Neural-network predictions for materials that may not exist (not first-principles results).

compound	space group	functional	ν<sub>d</sub>
C<sub>4</sub>H<sub>12</sub>Cl<sub>10</sub>N<sub>2</sub>Th<sub>2</sub>	P2<sub>1</sub>/c, #14	ML-r²SCAN+rVV10 shifted to the HSE06 gap	45
Hf<sub>3</sub>ScTlP<sub>2</sub>S<sub>12</sub>	Cmm2, #35	ML-r²SCAN shifted to the HSE06 gap	12